## Mn-Co-Zn compound MnCo5Zn4 in P4/mmm
ML-r2SCAN meta-GGA results
maximum local magnetic moment: 3.12 μB

## Sc-Al-Ga compound Sc4Al3Ga in P6_3/mmc
ML-r2SCAN meta-GGA results
elastic stiffness C33: 162 GPa

## Rb3SF8 in I-42m
ML-r²SCAN shifted to the HSE06 gap results
photon energy at which the direct absorption coefficient reaches 10 μm⁻¹: 2.95 eV

## Dy-La-Pd compound DyLaPd2 in P2_1/m
ML-r2SCAN meta-GGA results
interband contribution to ε2 at 3 eV: 11.0

## LaNiPoO6 in C2
ML-r²SCAN+U shifted to the HSE06 gap results
Abbe's number: 10.3

## BeSr3Na2K5P5 in P312
ML-r²SCAN shifted to the HSE06 gap with spin–orbit coupling results
photon energy at which the direct absorption coefficient reaches 10 μm⁻¹: 2.55 eV

## bismuth indium sulfide BiIn2S4 in P4/nnc, (110) face
ML-r2SCAN meta-GGA results
position of filled surface states above the valence band edge: 0.149 eV

## Fm-3m K2Te(111) on R-3m YOF(0001)
ML-r²SCAN+rVV10 with HSE06 band edges results
conduction band offset ΔEc (positive if lower in YOF): -0.59 eV